Surrogate-model predictions

Within ML-HSE06 hybrid DFT, a pair made of an interstitial Mn atom and an interstitial F atom in monoclinic hafnium oxide (space group P2₁/c) is found to have an association energy (positive = bound) for Fᵢ⁻ + Mnᵢ⁰ -> (Fᵢ-Mnᵢ)⁻ of 0.29 eV. Within estimated HSE06 hybrid DFT, a pair made of an interstitial Fe atom and a vacancy in silicon-I is found to have an association energy (positive = bound) for v_{Si}²⁻ + Feᵢ⁰ -> (v_{Si}-Feᵢ)²⁻ of 1.92 eV. Within estimated HSE06 hybrid DFT, Ca on Ga's site next to interstitial Cr in β-Ga2O3 (space group C2/m) is found to have an association energy (positive = bound) for Ca_{Ga}⁻ + Crᵢ³⁺ -> (Ca_{Ga}-Crᵢ)²⁺ of 1.46 eV. Within ML-predicted HSE06 hybrid DFT, a pair made of a substitutional vanadium impurity at the Si site and a substitutional S impurity at the C site in 3C-silicon carbide (space group F4̄3m) is found to have an association energy (positive = bound) for S_{C}²⁺ + vanadium_{Si}⁻ -> (S_{C}-vanadium_{Si})⁺ of 1.79 eV.